| Compound | Theory | Remark | Work of interfacial separation per unit area [J/m²] |
|---|---|---|---|
| rhombohedral trifluoride-structured AlF3(10−10) covered by Ni(001) | ML-r²SCAN+rVV10 | this method failed a lab check | 0.34 |
| TiO2-terminated cubic perovskite-structured SrTiO3(001) covered by Hf(0001) | ML-r²SCAN+rVV10 | this method failed a lab check | 2.95 |
| rhombohedral perovskite-structured LaAlO3(10−10) covered by La(111) | ML-r²SCAN+rVV10 | this method failed a lab check | 1.55 |
| V(110) on V2O5(001) (shcherbinaite structure) | ML-r²SCAN+rVV10 | this method failed a lab check | 4.07 |
| FeB-structured ZrSi(210) covered by Mg(0001) | ML-r²SCAN+rVV10 | this method failed a lab check | 1.70 |
| sinoite-structured Si2N2O(110) covered by Bi(0001) | ML-r²SCAN+rVV10 | this method failed a lab check | 0.54 |
| molybdenum disilicide-structured MoSi2(001) covered by Rh(111) | ML-r²SCAN+rVV10 | this method failed a lab check | 5.08 |
| orthorhombic perovskite-structured YAlO3(100) covered by K(110) | ML-r²SCAN+rVV10 | this method failed a lab check | 0.55 |
| Ag(001) on MgCO3(10−14) (calcite structure) | ML-r²SCAN+rVV10 | this method failed a lab check | 0.45 |
| anti-rutile-structured Ti2N(111) covered by Rh(111) | ML-r²SCAN+rVV10 | this method failed a lab check | 4.36 |
| orthorhombic perovskite-structured CaZrO3(001) covered by Pd(111) | ML-r²SCAN+rVV10 | this method failed a lab check | 1.36 |
| Sb(0001) on CaSnO3(001) (orthorhombic perovskite structure) | ML-r²SCAN+rVV10 | this method failed a lab check | 0.47 |